Formula, Method, Remark, Result
β-Al0.25In0.25Ga1.5O3/β-AlIn0.25Ga0.75O3 on β-Al0.5Ga1.5O3(010), an ML model of a dielectric-dependent hybrid with spin–orbit coupling, this method failed a lab check, valence band lineup (β-Al0.25In0.25Ga1.5O3 measured from β-AlIn0.25Ga0.75O3) 0.11 eV
SrZr0.75Sn0.25O3/CaHf0.25Ti0.75O3 heterostructure on a (001) LaGa0.25Sc0.75O3 substrate, an ML model of a dielectric-dependent hybrid with spin–orbit coupling, this method failed a lab check, valence band lineup (SrZr0.75Sn0.25O3 measured from CaHf0.25Ti0.75O3) -0.57 eV
SrGeO3/LaAlO3 heterostructure on a (001) SrHf0.5Ti0.5O3 substrate, an ML model of a dielectric-dependent hybrid with spin–orbit coupling, this method failed a lab check, valence band lineup (SrGeO3 measured from LaAlO3) 0.07 eV
β-In0.25Ga1.75O3/β-Al1.25Ga0.75O3 heterostructure on a (010) β-Al0.5Ga1.5O3 substrate, an ML model of a dielectric-dependent hybrid with spin–orbit coupling, this method failed a lab check, valence band lineup (β-In0.25Ga1.75O3 measured from β-Al1.25Ga0.75O3) 0.05 eV
LaLuO3/KTa0.75Nb0.25O3 heterostructure on a (001) KTaO3 substrate, an ML model of a dielectric-dependent hybrid with spin–orbit coupling, this method failed a lab check, valence band lineup (LaLuO3 measured from KTa0.75Nb0.25O3) 0.43 eV
K0.5Na0.5TaO3/CaSnO3 heterostructure on a (001) Ca0.5Pb0.5SnO3 substrate, an ML model of a dielectric-dependent hybrid with spin–orbit coupling, this method failed a lab check, valence band lineup (K0.5Na0.5TaO3 measured from CaSnO3) 0.61 eV
KNbO3/La0.5Y0.5GaO3 on SrTiO3(001), an ML model of a dielectric-dependent hybrid with spin–orbit coupling, this method failed a lab check, valence band lineup (KNbO3 measured from La0.5Y0.5GaO3) 0.17 eV
β-Tl0.5In0.5LuO3/β-Al0.25Ga1.75O3 heterostructure on a (−201) β-Al1.5Ga0.5O3 substrate, an ML model of a dielectric-dependent hybrid with spin–orbit coupling, this method failed a lab check, valence band lineup (β-Tl0.5In0.5LuO3 measured from β-Al0.25Ga1.75O3) 1.21 eV
SrSn0.25Ti0.75O3/PbHfO3 heterostructure on a (001) Y0.5Bi0.5ScO3 substrate, an ML model of a dielectric-dependent hybrid with spin–orbit coupling, this method failed a lab check, valence band lineup (SrSn0.25Ti0.75O3 measured from PbHfO3) -0.82 eV
β-Ga2O3/β-Al1.25Ga0.75O3 on β-Al0.5Ga1.5O3(001), an ML model of a dielectric-dependent hybrid with spin–orbit coupling, this method failed a lab check, valence band lineup (β-Ga2O3 measured from β-Al1.25Ga0.75O3) 0.20 eV
β-Al0.25In0.25Ga1.5O3/β-AlIn0.25Ga0.75O3 heterostructure on a (010) β-Al0.25In0.25Ga1.5O3 substrate, an ML model of a dielectric-dependent hybrid with spin–orbit coupling, this method failed a lab check, valence band lineup (β-Al0.25In0.25Ga1.5O3 measured from β-AlIn0.25Ga0.75O3) 0.09 eV
BaZrO3/KNbO3 heterostructure on a (001) KTaO3 substrate, an ML model of a dielectric-dependent hybrid with spin–orbit coupling, this method failed a lab check, valence band lineup (BaZrO3 measured from KNbO3) -0.26 eV